# Approximate values from a learned model for known or invented materials (not calculations)

We ran ML-HSEsol on MgCd3Si4Sb8 [Cc, monoclinic] and found that its ion-clamped dielectric constant is 13.
We ran ML-HSE on FeAl2Se4 [I-4] and found that its ion-clamped dielectric constant is 5.4.
We ran ML-HSE on FeAl(LaO3)2 [R-3, rhombohedral] and found that its ion-clamped dielectric constant is 4.7.
We ran ML-r²SCAN on BaTi4(AsO4)6 [R-3, rhombohedral] and found that its ion-clamped dielectric constant is 3.7.
We ran ML-r2SCAN and r2SCAN+rVV10 on CaScBiO4 [P2/m, monoclinic] and found that its ion-clamped dielectric constant is 4.8.
We ran ML-r²SCAN on Li2BeF4 [P21/c, monoclinic] and found that its ion-clamped dielectric constant is 1.9.
We ran ML-HSE on CrHfTaO6 [P42nm, tetragonal] and found that its ion-clamped dielectric constant is 4.7.
We ran ML-HSE on CuAg2B4AuSe8 [I-4, tetragonal] and found that its ion-clamped dielectric constant is 8.